Approximate values: calculated results with some random noise added.

Estimated segregation energy normalised per defect for a (101̄4) grain boundary in Ru with interstitial S at site 1 (approximate LDA (Quantum ESPRESSO, on a learned potential's structure)): -2.67 eV.
If you need the minimum computed energy of the pair at 5.02 Å relative to the pair at its shortest separation (total charge -1) for F on O's site next to Sr on Zr's site in monoclinic ZrO2 (P21/c), approximate r²SCAN gives 0.73 eV.
The table lists the approximate r²SCAN relative energy E_rel on a lattice site in the 1st atomic plane of Ge (main interface site taken as zero) for Zn replacing Ge or Si at the interface between Ge and the Si(111) substrate (1.95×10¹⁴ atoms/cm²) as 0.1 eV.
The work of separation W_sep for Y₂SiO₅(111̄) (C2/c) on a CaMgC₂O₆(101̄4) (R3̄) substrate, according to approximate r2SCAN+rVV10, is 0.73 J/m^2.
For interfacial As-site Sb in the AlAs/GaAs(001) heterostructure (1.56×10¹⁴ atoms/cm²), the approximate r²SCAN segregation energy from bulk AlAs is about -0.3 eV.
As for a RuAl(110) contact to ML GaSe, the unrelaxed W_sep with approximate r2SCAN+rVV10 comes out at 0.9 J/m^2.
Applied to a Bi₁₂GeO₂₀(110) (I23)/HfO₂(110) (Fm3̄m) stack, approximate r2SCAN+rVV10 with HSE06 band edges gives the conduction band step from the substrate to the film as about -1.61 eV.
For the valence band step from the substrate to the film of Pnna SnWO4(010) on R-3m NaN3(01-12), approximate r2SCAN+rVV10 with HSE06 band edges yields 0.95 eV.
The approximate HSE value of the pair binding energy (In_Hf• + La_Hf• -> (In_Hf–La_Hf)••, positive = bound) for In on Hf's site next to La on Hf's site in monoclinic HfO2 (P21/c) (remark: the host may rearrange around In_Hf–La_Hf(+2); the host may rearrange around In_Hf(+1); the host may rearrange around La_Hf(+1)) is 1.27 eV.
Approximate HSE predicts the pair binding energy (Nb_Hf• + V_O•• -> (Nb_Hf–V_O)•••, positive = bound) for a defect pair of Nb substituting for Hf and an O vacancy (Nb_Hf–V_O) in monoclinic HfO₂ to be -0.3 eV.
When C in place of As at the interface of Al0.5Ga0.5As on GaAs(001) (1.56×10¹⁴ per cm²) is treated with approximate r²SCAN, the dopant energy when replacing arsenic in the seventh atomic layer on the GaAs side, referenced to the principal interface site is 0.22 eV.
The approximate HSE value of the barrier to long-range migration in three dimensions for As migration by the interstitial mechanism in Y2O3 (Ia-3, bixbyite, charge -1) is 0.8 eV.
The predicted pair binding energy (neutral pair from neutral constituents, positive = bound) for a defect pair of Ga substituting for Si and an interstitial O atom (Ga_Si–Oᵢ) in 4H-SiC, using approximate HSE, is about 1.32 eV.
